Learned estimates of DFT results for real and hypothetical materials:

Q: What does ML-r2SCAN+rVV10 give for C4H10CaN2O10 in #15?
A: The average electron effective mass is 9.0 m_e.

Q: What does ML-PBEsol give for La4Nb7Ag6 in #225?
A: The room-temperature resistivity is 128 μΩ·cm.

Task: estimate the ML-r2SCAN result for erbium(III) sulfide in #167.
Answer: average electron effective mass 1.02 m_e

Task: estimate the ML-r2SCAN+rVV10 result for Ca8Te3Se3S2 in C2.
Answer: formation energy -2.15 eV/atom

Task: estimate the ML-r2SCAN result for the (112) face of Ba2SrIn2O6 in #139.
Answer: E_surf 0.96 J/m²

Task: estimate the ML-r2SCAN result for Ba5Ga3Pd2Sn in #187.
Answer: shear elastic modulus 14.5 GPa

Q: What does ML-r2SCAN give for Gd2O2S in P-3m1?
A: The static dielectric constant is 14.3.

Q: What does ML-r2SCAN+rVV10 with HSE06 band edges give for Fm-3m SrCl2(110) on I4mm BaSrTi2O6(110) [perovskite (100)]?
A: The VBM of SrCl2 relative to BaSrTi2O6 is -0.15 eV.

Task: estimate the ML-r2SCAN result for a Sb3Pd/a-SiO2 gate stack (remark: a learned potential made the glass).
Answer: unrelaxed W_sep 0.04 J/m²

Q: What does ML-HSE06+SOC give for an AlAs1−xSbx (x = 0.875)/InAs1−xPx (x = 0.3125) heterostructure, pseudomorphic on GaSb(001) (remark: this method failed a lab check)?
A: The CBM of InAs0.6875P0.3125 relative to AlAs0.125Sb0.875 is -1.23 eV.

Q: What does ML-HSE06 give for PbBiO(TaO4) in #2?
A: The estimated band gap is 3.80 eV.

Task: estimate the ML-r2SCAN result for the (100) face of Nb4NiC4 in #87.
Answer: WF 3.90 eV

Q: What does ML-r2SCAN give for a BeAu/AlN(000-1) Schottky contact?
A: The interfacial energy is 1.12 J/m².

Task: estimate the ML-r2SCAN+rVV10 with HSE06 band edges result for Zn2SnO4(100) [Imma] [spinel (110)]/SiC(100) [F-43m].
Answer: VBM of Zn2SnO4 relative to SiC -1.52 eV

Task: estimate the ML-r2SCAN+rVV10 result for the (010) surface of C10H8FNO4 in P-1.
Answer: E_surf 0.14 J/m²

Q: What does ML-r2SCAN give for a dilute Al solute in face-centered cubic gold?
A: The impurity solution energy relative to its pure element is -0.82 eV.